According to ML-r2SCAN meta-GGA, RhZrHf [P4/mmm] has a bare plasma frequency ω$_{pl}$ of 4.18 eV.